compound & symmetry & method & remark & result \\
\hline
Cd2SeTe & P-4m2 & ML-GW (G0W0@r2SCAN) & - & predicted energy gap 1.54 eV \\
PtTiSe4 & C2/m & ML-r2SCAN+rVV10 & - & elastic shear modulus 23.7 GPa \\
amorphous GeSiTe (atomic ratio Ge:Si:Te = 6:33:61) & - & ML-r2SCAN+D3 & a learned potential made the glass & E$_{form}$ 0.02 eV atom⁻¹ \\
monolayer GaS on TaN(110) & - & ML-r2SCAN+rVV10 & - & unrelaxed work of separation W$_{sep}$ 2.82 J/m^2 \\
Sr$_6$Rh$_5$O$_{15}$ & No. 155 & ML-r2SCAN+U and HSE06 & - & static k value 16.2 \\
Rh3In2P & R3m & ML-r2SCAN & - & predicted energy gap 0.00 eV \\
Cd3HgPt6 & P63/mmc & ML-r2SCAN & without LO-TO splitting & top zone-centre optical mode 208 cm⁻¹ \\
LaZr3Ga2Co10Mo & P3m1 & ML-r2SCAN & - & heat of formation -0.18 eV atom⁻¹ \\